Surrogate-model predictions

| compound | symmetry | case | functional | remark | result |
|---|---|---|---|---|---|
| m-ZrO2 | - | Hf on Zr's site next to Se on O's site | ML-estimated HSE06 | shallow levels aren't counted | 0/-1 level below the conduction band minimum 0.1 eV |
| silicon | - | tin in place of one silicon atom beside beryllium in place of one silicon atom | surrogate HSE06 | shallow levels aren't counted | 0/-1 ionization level above the VBM 0.1 eV |
| alpha-Al2O3 | - | first-neighbour pair formed by a single Ta atom replacing Al and Se at a site normally held by O | ML-predicted HSE06 | - | binding energy of the pair in charge state +4 -1.16 eV |
| zinc-blende GaAs | - | extra, interstitial C atom beside Te in place of one As atom | ML-predicted HSE06 | - | charge-neutral pair binding energy 0.86 eV |
| 2H-WSe2 | P63/mmc | vacancy of W next to interstitial Mn | estimated HSE06 | shallow levels aren't counted | transition level above valence band (+1/0) 0.48 eV |
| monoclinic HfO2 | - | complex of Mo in place of one Hf atom and a vacant O site | ML-predicted HSE06 | - | neutral binding energy 0.9 eV |
| germanium | - | B on Ge's site next to interstitial F | estimated HSE06 | - | binding energy (positive if they attract) (B_Ge(-1) + F_i(+1) → B_Ge–F_i(0)) 0.72 eV |
| 3C-SiC | - | vacant C site as a nearest neighbour of Y substituting for C | ML-predicted HSE06 | shallow levels aren't counted | +2/+1 ionization level above the VBM 0.99 eV |
| 2H-AlN | - | O atom at an interstitial site beside C on the N site | ML-predicted HSE06 | - | charge-conserving binding energy for C_N(-1) + O_i(0) → C_N–O_i(-1) 0.94 eV |
| GaN | - | interstitial Ni atoms in charge state +3, wurtzite | ML-HSE06 | - | migration barrier 1.45 eV |
| β-Ga2O3 | - | single Li interstitial immediately neighbouring a vacancy left by a missing Ga atom | ML-estimated HSE06 | shallow levels aren't counted | energy of the -1/-2 transition above the valence band top 1.71 eV |
| diamond (C) | - | V_C-F_i complex | ML-predicted HSE06 | shallow levels aren't counted | energy of the +1/0 transition above the valence band top 0.82 eV |
| β-Si3N4 | - | germanium substituting for silicon paired with a Sr_Si substitution | ML-HSE06 | - | binding energy (positive if they attract) (Ge_Si(0) + Sr_Si(-1) → Ge_Si–Sr_Si(-1)) 0.12 eV |
| zinc-blende AlAs | - | tin in place of one aluminum atom next to strontium on the aluminum site | ML-HSE06 | - | binding energy evaluated at mid-gap 0.31 eV |
| CuAu-I ordered InGaAs2 | P-4m2 | complex of the C_Ga substitutional defect and Ag on the In sublattice at nearest-neighbour separation, an ordered alloy | ML-predicted HSE06 | shallow levels aren't counted | distance of the 0/-1 level below the conduction band 0.4 eV |
| HfSiO4 | I41/amd | B at a Hf site next to W on the Hf site | surrogate HSE06 | shallow levels aren't counted | transition level for -3/-4 relative to the VBM 6.61 eV |